Estimates, from a fitted model

ML-estimated energy gap [eV]:
NiAs0.05P0.95S3 | 1.7
Mn0.8Zn0.2I2 | 4.0
SrMnSn2O6 | 2.4
YCs2SiS4 | 3.6
P21/c FeSeV | 0.13
F-43m CdS0.28Te0.72 | 1.5
Li0.4Ag0.1GePb1.75S4 | 2.0
Mg0.9Al0.1C2 | 3.4
Br0.05Cl0.95Li | 8.8
Zr0.25Ti0.75BrO | 1.7
NaGdSrTe3 | 2.3
NiH6B2O7 | 4.6
I-4 Fe2HgS4 | 0.9
BaPrAgSe3 | 2.1
As1.9P0.1O3 | 4.0
LiAl5Zn2Sb2O13 | 4.5
GeSe0.92Te0.08 | 1.0
Cs2AsPd3Se6 | 1.2
Nb2Tl3AgSe11.25S0.75 | 1.1
TlBTe2 | 1.1
Pb0.98Sn0.02Se | 0.18
CsGeBr2.1Cl0.9 | 2.6
Ba1.42Sr0.58FeN2 | 0.75
LiTa3(GdO3)4 | 2.5
Cl1.94Zn0.06O7 | 7.2
Nd3W(BrO2)3 | 3.3
MoWO5 | 1.3
La3Al5GaSb9 | 0.37
P42/nmc Zr0.98Ti0.02O2 | 5.2
P3121 Si0.6Ge0.4O2 | 7.1
Zr0.25Cd0.75O2 | 3.5
HfSiTe4 | 0.79